Machine-learning estimates, not calculations

surrogate HSE06 gives Al on Hf's site next to B on Hf's site in monoclinic HfO2 an energy lowering upon pairing, Al_Hf(0) + B_Hf(0) → Al_Hf–B_Hf(0) of 1.5 eV.

estimated HSE06 gives the P_Si-Pd_C complex in 4H-SiC a binding energy (positive if they attract) (P_Si(+1) + Pd_C(+1) → P_Si–Pd_C(+2)) of 0.1 eV.